Surrogate-model predictions for materials that may not exist (not first-principles results)

Formula	Symmetry	System	Method	Remark	Result
gallium niobium oxide GaNbO<sub>4</sub>	Pbcn	-	ML-r2SCAN meta-GGA	-	m<sub>e</sub>* 1.28 m_e
C<sub>5</sub>H<sub>10</sub>ClNO(201) surface	P2<sub>1</sub>2<sub>1</sub>2<sub>1</sub>	-	ML-r2SCAN+rVV10	-	ionization energy 6.02 eV
Al<sub>2</sub>NTe	P4/mmm	-	ML-r2SCAN meta-GGA	-	predicted band gap E<sub>g</sub> 0.00 eV
BaSrCd<sub>2</sub>B<sub>2</sub>O<sub>6</sub>F<sub>2</sub>	C2/c	B vacancy	ML-r2SCAN with HSE06 band edges	further charges may be stable	(0/-) thermodynamic transition level above the valence band edge 2.43 eV
intermetallic PtCo<sub>3</sub>Al<sub>2</sub>	P-3m1	-	ML-r2SCAN meta-GGA	-	compression modulus 194 GPa
scandium osmium boride ScOsB<sub>2</sub>	Pnma	(001) surface plane	ML-r2SCAN meta-GGA	-	work function 4.00 eV
lanthanum iron indium sulfide La<sub>3</sub>FeInS<sub>7</sub>	P6<sub>3</sub>	-	ML-r2SCAN meta-GGA	-	r2SCAN electronic dielectric constant 6.73
body-centered cubic W (100) with a TmTl (110) overlayer, fit 4	-	-	ML-r2SCAN+rVV10	this method failed a lab check	work of separation 3.44 J m⁻²
tantalum telluride TaTe<sub>5</sub>	Cmcm	(010) surface plane	an ML model of the study of adsorption in HSE06+D4 (starting from r2SCAN's structures)	-	E<sub>ads</sub>(H) from HSE06+D4 0.86 eV
crystalline AlSc on amorphous Al2O3	-	-	ML-r2SCAN meta-GGA	a learned potential made the glass	work per unit area to separate the interface without relaxation 3.22 J m⁻²
barium nickel bismuth phosphide Ba<sub>2</sub>Ni<sub>4</sub>BiP<sub>3</sub>	C2/m	-	ML-r2SCAN meta-GGA	-	predicted band gap E<sub>g</sub> 0.00 eV
a-Se<sub>96</sub>As<sub>4</sub>	-	-	ML-r2SCAN+rVV10	a learned potential made the glass	mass density ρ<sub>m</sub> 4.19 g/cm^3
Al<sub>x</sub>Ga<sub>1−x</sub>As (x = 0.8125)/AlAs, (001) orientation, at the in-plane lattice constant of InP	-	-	ML-HSE06 with spin–orbit coupling	this method failed a lab check	ΔE<sub>c</sub> (AlAs relative to Al<sub>0.8125</sub>Ga<sub>0.1875</sub>As) -0.06 eV
Bi<sub>8</sub>Ge<sub>6</sub>O<sub>23</sub>	P4<sub>2</sub>/ncm	-	ML-r2SCAN+rVV10	-	mean κ<sub>lat</sub> at 300 K with no phonon–isotope scattering (r2SCAN phonon BTE) 1.06 W/m·K
Sr2Ta2O7	Cmcm	-	ML-r2SCANh	-	enthalpy of formation -3.34 eV atom⁻¹
amorphous Si34Al29Hf20Zr17 oxynitride with 9% N	-	-	ML-r2SCAN with HSE06's shift	a learned potential made the glass; this method failed a lab check	predicted E<sub>g</sub> (Tauc) 4.83 eV
CaTi<sub>x</sub>Ge<sub>1−x</sub>O<sub>3</sub> (x = 0.75)/CaSnO<sub>3</sub>, (001) orientation, at the in-plane lattice constant of SrSn<sub>0.5</sub>Ti<sub>0.5</sub>O<sub>3</sub>	-	-	an ML model of a dielectric-dependent hybrid with spin–orbit coupling	this method failed a lab check	ΔE<sub>v</sub> (CaTi<sub>0.75</sub>Ge<sub>0.25</sub>O<sub>3</sub> relative to CaSnO<sub>3</sub>) 0.81 eV
NiSi (001) with a Cu<sub>6</sub>Sn<sub>5</sub> (100) overlayer	-	-	ML-r2SCAN+rVV10	this method failed a lab check	work of separation 2.36 J m⁻²
LiGaGe<sub>2</sub>Si<sub>5</sub>As<sub>2</sub>	Ama2	temperature: 300	ML-r2SCAN+rVV10	-	mean κ<sub>lat</sub> at 300 K with no phonon–isotope scattering (r2SCAN phonon BTE) 9.0 W/m·K
Ge/Tm<sub>0.8</sub>Nb<sub>0.2</sub>O<sub>1.7</sub> interface	-	-	ML-r2SCAN with hybrid band edges	a learned potential made the glass; this method failed a lab check; 4f levels left out	conduction band offset (CBO, barrier for electrons) 2.29 eV
Mg<sub>3</sub>Nb<sub>6</sub>O<sub>11</sub> (10-10) with a BaAg<sub>5</sub> (11-21) overlayer	-	-	ML-r2SCAN+rVV10	this method failed a lab check	work of separation 1.54 J m⁻²
ZnS<sub>1−x</sub>Se<sub>x</sub> (x = 0.6875)/MgS, (001) orientation, at the in-plane lattice constant of Si<sub>0.375</sub>Ge<sub>0.625</sub>	-	-	ML-HSE06 with spin–orbit coupling	this method failed a lab check	ΔE<sub>c</sub> (MgS relative to ZnS<sub>0.3125</sub>Se<sub>0.6875</sub>) 0.55 eV
Zn0.375Mg0.625Se0.625Te0.375/In0.625Ga0.375As on AlAs0.75Sb0.25(001)	-	-	ML-HSE06 with spin–orbit coupling	this method failed a lab check	ΔE<sub>v</sub> (Zn<sub>0.375</sub>Mg<sub>0.625</sub>Se<sub>0.625</sub>Te<sub>0.375</sub> relative to In<sub>0.625</sub>Ga<sub>0.375</sub>As) -0.77 eV
intermetallic HgTi<sub>2</sub>Ir<sub>3</sub>(10-13) surface	P-3m1	-	ML-r2SCAN meta-GGA	-	r²SCAN adsorption energy of H<sub>2</sub>O -0.85 eV